# Learned estimates of DFT results for real and hypothetical materials

rhombohedral La$_4$Y$_4$InP$_2$Pd$_3$ (R$\bar{3}$m) was studied in ML-r²SCAN, where its reflectance (650 nm) equals 46 %.

cubic Ru$_2$Yb$_2$O$_7$ (Fd$\bar{3}$m) was studied in ML-r²SCAN, where its absorption of a small sphere in water (700 to 1350 nm) equals 4.4 μm²/μm³.

Pd2Ir3Si (Cmmm) was studied in ML-r²SCAN, where its longitudinal sound speed equals 5.0 km/s.

trigonal IrK$_2$F$_6$ (P$\bar{3}$m1) was studied in ML-r²SCAN shifted to the HSE06 gap, where its refractive index at 589 nm (across c) equals 1.6.

rhombohedral Sr$_3$AlB$_3$O$_9$ (R$\bar{3}$) was studied in ML-r²SCAN, where its estimated least direct gap with spin-orbit coupling equals 6.0 eV.

PbSi2O6 (P-4m2) was studied in ML-r²SCAN, where its density equals 5.0 g/cm³.

triclinic C$_{16}$H$_{15}$ClAs$_2$O$_2$S (P$\bar{1}$) was studied in ML-r²SCAN+rVV10, where its distance to the next valence band equals 0.04 eV.

Within ML-r²SCAN+U, Ni2ScTaS6 (R3) (at 300 K) is found to have a lattice thermal conductivity in 100 nm grains of 2.7 W/(m K).

monoclinic LaSiPoBO$_7$ (C2/c) was studied in ML-r²SCAN, where its birefringence equals 0.11.

Within ML-r²SCAN+U shifted to the HSE06 gap, triclinic TiSr$_3$La$_4$O$_{12}$ (P$\bar{1}$) is found to have an efficiency of an ideal solar cell 0.5 μm thick by direct absorption of 6 %.

Within ML-r²SCAN, AgGa3As2Te2 (Cm) is found to have a mean phonon frequency of 144 cm-1.

Within ML-r²SCAN, hexagonal Pd$_3$In$_2$ZnZr$_6$Hf$_3$ (P$\bar{6}$2m) is found to have an elastic constant (C13) of 92 GPa.

B vacancy in BaAlSnBO6 (Cc) was studied in ML-r²SCAN with HSE06 band edges (remark: further charges may be stable), where its transition level below conduction band (0/-1) equals 2.8 eV.

Within ML-r²SCAN, orthorhombic Sc$_6$Sb$_2$ON (Cmcm) is found to have an interband ε2 (1 eV) of 27.

orthorhombic CaBa$_2$Se$_3$ (Immm) was studied in ML-r²SCAN, where its volume equals 33 Å³/atom.

orthorhombic CaPd$_3$Mn$_2$ (Cmmm) was studied in ML-r²SCAN, where its magnetic moment equals 0.00 μB/atom.